These calculated values have been blurred a little, so none is exact

HfO2 in Pca21, C atom occupying an O site next to a vacant O site by approximate HSE06 → binding energy of the pair in charge state 0 1.77 eV
bixbyite In2O3, single Mo atom replacing In adjacent to the H interstitial by approximate HSE06 → transition level for +4/+3 relative to the VBM 1.13 eV
β-Si3N4, nearest-neighbor pair of a H_i interstitial and magnesium on the silicon site by approximate HSE06 → charge-conserving binding energy for Mg_Si(-2) + H_i(-1) → Mg_Si–H_i(-3) -0.8 eV
wurtzite GaN, O on N's site next to Si on Ga's site by approximate HSE06 → binding energy for O_N(+1) + Si_Ga(+1) → O_N–Si_Ga(+2) -0.92 eV